1. La-Ga-Bi compound La5Ga2Bi (No. 140): ML-DFT (r2SCAN) ε″(633 nm) 17.0
2. lanthanum gallium cobalt oxide La9Ga2Co12O4 (No. 191): ML-DFT (r2SCAN) ε″(633 nm) 19.4
3. Ba3In6Ga11Sn9Au8 (P1): ML-DFT (r2SCAN) ε″(633 nm) 30.4
4. Y-Cu-Sn compound Y2CuSn6 (No. 65): ML-DFT (r2SCAN) ε″(633 nm) 24.3
5. Hf-Pt-Ga compound HfPt4Ga (No. 216): ML-DFT (r2SCAN) ε″(633 nm) 24.9
6. Zn-Ga-Ir-Pd compound Zn3Ga7Ir5Pd3 (No. 63): ML-DFT (r2SCAN) ε″(633 nm) 16.5
7. BaMg2RhGa (P4/mmm): ML-DFT (r2SCAN) ε″(633 nm) 11.6
8. Ca2MgPt4Ge3 (P-4m2): ML-DFT (r2SCAN) ε″(633 nm) 11.6
9. Ba-Cu-Ga compound Ba3Cu2Ga4 (No. 175): ML-DFT (r2SCAN) ε″(633 nm) 13.6
10. Ca-Cu-Sn compound CaCu3Sn2 (No. 12): ML-DFT (r2SCAN) ε″(633 nm) 14.7
11. Ba-Sn-Cu compound Ba2Sn3Cu5 (No. 115): ML-DFT (r2SCAN) ε″(633 nm) 14.2
12. tungsten nickel boride W3NiB3 (No. 63): ML-DFT (r2SCAN) ε″(633 nm) 26.4
13. AlInN2Sc4Zr2 (No. 186): ML-DFT (r2SCAN) ε″(633 nm) 17.6
14. Ru-Ga compound Ru2Ga (No. 139): ML-DFT (r2SCAN) ε″(633 nm) 37.2
15. Ba3Rh2Sn4 (C2/m): ML-DFT (r2SCAN) ε″(633 nm) 12.7
16. La-Rh-Pt-Mg compound La8RhPt2Mg (No. 10): ML-DFT (r2SCAN) ε″(633 nm) 17.1